Surrogate-model predictions

With ML-r2SCAN+rVV10, we obtain for the rhombohedral diyttrium carbide (0001)/indium monoselenide (0001) [P-6m2] interface (remark: this method failed a lab check: work of separation) a W_sep of 1.93 J/m^2. Calculations on P63/mmc Mo2GaC(0001) on Pm-3m Sc3InN(100) with ML-r2SCAN+rVV10 yield a W_sep of 3.55 J/m^2. Calculations on the cubic neodymium monoselenide (100)/cubic iron rhodium (110) interface with ML-r2SCAN+rVV10 yield a W_sep of 2.09 J/m^2. Calculations on the tetragonal PdHg(101)/cubic lanthanum bismuthide (100) interface with ML-r2SCAN+rVV10 yield a W_sep of 1.34 J/m^2.